Properties predicted by machine learning (not simulated directly).

crystal  symmetry  system  functional  remark  result
In0.6875Al0.3125As0.25P0.75/Al0.4375Ga0.5625As heterostructure (substrate: GaAs0.75P0.25(001))  -  -  ML-HSE06 + spin-orbit coupling  this method failed a lab check  ΔE_v (In0.6875Al0.3125As0.25P0.75 relative to Al0.4375Ga0.5625As) -0.14 eV
film of V on ZnO (000-1)  -  -  ML-r2SCAN with HSE06 band edges  this method failed a lab check  E_c − E_F at the interface -0.06 eV
film of ScCo on H-terminated diamond (111)  -  -  ML-r2SCAN with HSE06 band edges  this method failed a lab check  E_c − E_F at the interface 4.16 eV
RhPd3B2  Pm  Rh_B + B_Rh antisite pair, charge: 0  ML-r2SCAN  -  energy cost of swapping two nearby atoms 2.32 eV
LiLaCoWO6  P2_1  at 300 kelvin  ML-r2SCAN+U  -  k_L (no isotope scattering) 3.4 W/(m·K)
GaTiCN  R3m  -  ML-r2SCAN  -  predicted E_g 0.08 eV
Ca10V3O12(AsO4)3F2  P-6  -  ML-r2SCAN  without LO-TO splitting  top zone-centre optical mode 940 1/cm
SrGeOS2  P2_12_12_1  (011)-oriented surface, from the bulk band edges  ML-HSE06  -  valence band maximum below the vacuum level 6.29 eV